{"formula": "amorphous W0.66Zr0.27N0.07", "xc": "ML-r2SCAN", "remark": "a learned potential made the glass", "mass density (ρ) [g/cm3]": 14.10}
{"formula": "(100) cubic Tl3CuTeS surface", "sg": "I2_13", "xc": "ML-r2SCAN+rVV10", "E_vac − E_VBM [eV]": 4.24}
{"formula": "a-Si–La–O (28.5 at.% Si, 5.8 at.% La and 65.7 at.% O)", "xc": "ML-r2SCAN", "remark": "a learned potential made the glass", "ε(0)": 6.48}
{"formula": "KY2NbO6", "sg": "C2/m", "xc": "ML-r2SCAN", "predicted electronic band gap [eV]": 4.24}
{"formula": "Mn12Al4P6O9", "sg": "Cmce", "xc": "ML-r2SCAN+rVV10", "formation energy from the elements [eV per atom]": -1.62}
{"formula": "ML MoSe2 on a Zn (10-10) electrode", "xc": "ML-r2SCAN+rVV10", "unrelaxed separation energy per unit area [J/m²]": 0.43}
{"formula": "trigonal NiO2", "sg": "P-3m1", "case": "Ni-site Mn", "xc": "ML-HSE06", "remark": "further charges may be stable", "(0/1-) acceptor level above the valence band [eV]": 1.74}
{"formula": "In7Mo8WO28", "sg": "C2", "xc": "ML-r2SCAN+U", "modulus of rigidity (G) [GPa]": 47.8}
{"formula": "Fm-3m TiN(100) on C2/m As2Te3(100)", "xc": "ML-r2SCAN+rVV10 with HSE06 band edges", "remark": "this method failed a lab check", "Schottky barrier to the conduction band [eV]": 0.08}
{"formula": "monoclinic CsTlZrTe3", "sg": "P2_1/c", "case": "Tl diffusing interstitially, ion charge: 1, path: the easiest", "xc": "ML-r2SCAN+rVV10 on a learned potential's paths", "diffusion barrier [eV]": 0.30}
{"formula": "Mg6Cd2SeS7", "sg": "P-4m2", "xc": "ML-r2SCAN", "hole eff. mass [mₑ]": 1.34}
{"formula": "amorphous La36Sb32Al22Y10 oxide", "xc": "ML-r2SCAN", "remark": "a learned potential made the glass", "formation energy per atom [eV per atom]": -2.93}
{"formula": "(101) monoclinic Co3NiIr5Sc surface", "sg": "Pm", "xc": "ML-r2SCAN", "specific surface energy [J/m²]": 2.35}
{"formula": "monoclinic NaV6GaSbO4F22", "sg": "P2_1/c", "xc": "ML-r2SCAN+U", "hole eff. mass [mₑ]": 18.4}
{"formula": "junction between Ga0.8125Al0.1875As and Al0.3125Ga0.6875As0.5Sb0.5, (110) orientation, at the in-plane lattice constant of ZnTe", "xc": "ML-HSE06+SOC", "remark": "this method failed a lab check", "conduction band step from the first layer to the second layer [eV]": 0.52}
{"formula": "orthorhombic ordered Sn0.25Ge0.75O2", "sg": "Immm", "case": "interstitial H", "xc": "ML-HSE06", "remark": "further charges may be stable", "(1+/0) donor level above the valence band [eV]": 3.29}
{"formula": "(110) cubic Nb6MgGe surface", "sg": "F4_132", "xc": "ML-r2SCAN", "specific surface energy [J/m²]": 2.02}
{"formula": "monoclinic Gd6NpTlBi2O17", "sg": "P2_1/c", "xc": "ML-r2SCAN", "hole eff. mass [mₑ]": 2.91}
{"formula": "orthorhombic Zr2Rh3Pd3", "sg": "Pmmm", "xc": "ML-r2SCAN", "formation energy from the elements [eV per atom]": -0.77}
{"formula": "YSi/CdS (0001) contact", "xc": "ML-r2SCAN", "specific interfacial energy [J/m²]": -1.85}
{"formula": "junction between BiInO3 and Sr0.5Ca0.5Sn0.25Ti0.75O3, (001) orientation, at the in-plane lattice constant of BaHf0.75Ge0.25O3", "xc": "an ML model of a dielectric-dependent hybrid+SOC", "remark": "this method failed a lab check", "valence band step from the second layer to the first layer [eV]": 0.66}
{"formula": "hexagonal ZrRhNi", "sg": "P-62c", "case": "Rh_Ni–Ni_Rh double antisite, charge: 0", "xc": "ML-r2SCAN", "formation energy of a pair of neighbouring anti-site defects [eV]": 0.32}
{"formula": "orthorhombic Cs2AuH", "sg": "Cmcm", "xc": "ML-HSE06", "ε_inf": 4.92}
{"formula": "ML α-In2Se3 (tetrahedral In down) on a Ta2Se electrode", "xc": "ML-r2SCAN+rVV10", "unrelaxed separation energy per unit area [J/m²]": 0.31}
{"formula": "monoclinic Ba2BiIrO6", "sg": "P2_1/c", "xc": "ML-r2SCAN", "remark": "without LO-TO splitting", "ω_max(Γ) [1/cm]": 674}
{"formula": "amorphous Ta56Ba25Al19 oxide", "xc": "ML-r2SCAN", "remark": "a learned potential made the glass", "ε(0)": 14.4}
{"formula": "amorphous Al0.24Ge0.15As0.04Te0.57", "xc": "ML-r2SCAN+D3", "remark": "a learned potential made the glass", "formation energy per atom [eV per atom]": -0.19}
{"formula": "HfAl3/α-Ga2O3 (0001) contact", "xc": "ML-r2SCAN with HSE06 band edges", "remark": "this method failed a lab check", "Schottky barrier to the conduction band [eV]": -0.06}
{"formula": "monoclinic PbSn3Se4", "sg": "Pm", "xc": "ML-r2SCAN+rVV10", "predicted electronic band gap [eV]": 0.80}
{"formula": "trigonal Ca5V4O15", "sg": "P321", "xc": "ML-r2SCAN+U", "incompressibility [GPa]": 87}
{"formula": "orthorhombic VPtB3", "sg": "Cmcm", "case": "paired Pt-on-V and V-on-Pt antisites, charge: 0", "xc": "ML-r2SCAN", "formation energy of a pair of neighbouring anti-site defects [eV]": 2.46}
{"formula": "(01-11) trigonal BaLaIn2Sn2 surface", "sg": "P-3m1", "xc": "ML-r2SCAN", "ΔE_H* (r2SCAN) [eV]": -0.22}